According to ML-DFT (r2SCAN), the AlRh/amorphous SiO₂ interface (remark: a learned potential made the glass; this method failed a lab check) has a metal gate effective work function of 4.20 eV.

At the ML-hybrid DFT (HSE06) level, PbCe₂Cs₂Se₂S₄ (C2/m, monoclinic) shows an estimated VBM–CBM gap of 1.45 eV.

According to ML-DFT (r2SCAN), Ge₅₇N₂₇H₁₆ glass (at.%, 2.346 g/cm3) (remark: a learned potential made the glass) has a static dielectric constant of 16.2.

At the ML-HSE06 with spin–orbit coupling level, In0.75Al0.25P0.9375Sb0.0625/Cd0.375Mg0.625S on GaSb(001) (remark: this method failed a lab check) shows a valence band offset (In₀.₇₅Al₀.₂₅P₀.₉₃₇₅Sb₀.₀₆₂₅ relative to Cd₀.₃₇₅Mg₀.₆₂₅S) of 1.44 eV.

At the ML-r2SCAN+rVV10 level, Cd(0001) on a Ni₂B(112) substrate (remark: this method failed a lab check) shows an interfacial cleavage energy of 2.32 J/m2.

According to ML-r2SCAN with HSE06 band edges, the PtAl₂/β-Ga₂O₃(001) metal-semiconductor junction (remark: this method failed a lab check) has an electron barrier height of 0.02 eV.

According to ML-r2SCAN+rVV10, Bi₂Au₆Ca (P3m1, trigonal) has a K0 of 100 GPa.

According to ML-r2SCAN+rVV10 with HSE06 band edges, Im-3m Mo(110) on Pmc21 ScAlN2(100) [wurtzite (11-20)] (remark: this method failed a lab check) has an electron barrier height of 1.61 eV.

According to ML-DFT (r2SCAN), Y₂CaF₈ (C2/m, monoclinic) has an estimated VBM–CBM gap of 7.71 eV.

According to ML-r2SCAN+rVV10, InY₃Se₂S₄ (Immm, orthorhombic) (remark: without LO-TO splitting) has a highest-frequency Γ mode without LO–TO splitting of 329 cm^-1.

At the ML-r2SCAN+rVV10 level, InZnFe₄Ta₂ (P4/mmm, tetragonal) shows a shear modulus G of 80 GPa.

At the ML-DFT (r2SCAN) level, Mn₂As₂O₇ (C2/c, monoclinic) shows an estimated VBM–CBM gap of 1.70 eV.

At the ML-r2SCAN and r2SCAN+rVV10 level, DyCl₃ (C2/m, monoclinic) shows an εs of 5.52.

At the ML-r2SCAN+rVV10 level, the (100) surface of Ag2ZnGeTe3S (P-43m) shows a γ_surf of 0.43 J/m2.

At the ML-DFT (r2SCAN) level, the (213̄1) Al₂CaP₂O₇ surface (R32, rhombohedral) shows an ionization potential of 5.50 eV.

According to ML-r2SCAN+U, MgMnO₅Sb (P2₁2₁2₁, orthorhombic) has an enthalpy of formation of -2.07 eV atom⁻¹.